Machine-learning estimates (not simulated directly)

With ML-r²SCAN+rVV10, we obtain for a-Zr0.65Sr0.35O0.644N0.671 (remark: a learned potential made the glass) a Young's modulus of 94 GPa.

Calculations on a cubic aluminum(100)/cubic calcium oxide (100) Schottky contact with ML-r²SCAN+rVV10 with HSE06 band edges (remark: this method failed a lab check) yield a Schottky barrier Φn of 1.71 eV.